Estimates from a network trained on simulations for real and hypothetical materials (not simulated directly)

[ML-r²SCAN] KBaCr2S6 [Pnma]: cohesive energy per atom with spin-orbit coupling (SOC) = 3.93 eV atom⁻¹